Neural-network predictions for known or invented materials

We ran ML-r2SCAN on tetragonal CaSr3Zn2 (P4mm) and found that its Im ε_inter at ħω = 1.25 eV is 17.5.
We ran ML-HSE06 + spin-orbit coupling on the In0.1875Ga0.8125As0.25Sb0.75/GaAsSb (Sb fraction 0.3125) heterojunction grown on GaSb(001) and found that its predicted bandgap of In0.1875Ga0.8125As0.25Sb0.75 is 0.316 eV.
We ran ML-r2SCAN and r2SCAN+rVV10 on monoclinic O4Sb2Sr (C2/m) and found that its highest LO frequency of the IR-active modes is 744 1/cm.
When hexagonal MgRhSi (P-6m2) is calculated with ML-r2SCAN, the electrical resistivity times electron mean free path (ρ·λ) for transport along the best axis is 9.4 ×10⁻¹⁶ Ω m².
We ran ML-r2SCAN on monoclinic CuO12P4Sr (C2/c) (at 300 kelvin) and found that its frequency at which the normalised accumulated lattice thermal conductivity reaches 50% is 47.4 1/cm.
When monoclinic As4Au2Ba3 (C2/m) is calculated with ML-r2SCAN, the ΔHf (incl. SOC) is -0.99 eV atom⁻¹.
We ran ML-r2SCAN on monoclinic Ag7O24Ti11 (C2/m) and found that its N(EF) is 0.151 per eV per atom.
When triclinic Al8BiIn3P12 (P1) is calculated with ML-r2SCAN, the max. longitudinal piezo coefficient e is 0.20 C m⁻².